Estimated by a model fitted to DFT

estimated r2SCAN+rVV10 gives the tetragonal Cu2ZnSnSe4 (100)/rhombohedral LiCoO2 (10-14) interface an ideal work of separation of 0.4 J/m².
estimated r2SCAN+rVV10 predicts that a cubic ZnS(110)/hexagonal GaN(11$\bar{2}$0) stack has an ideal work of separation of 0.6 J/m².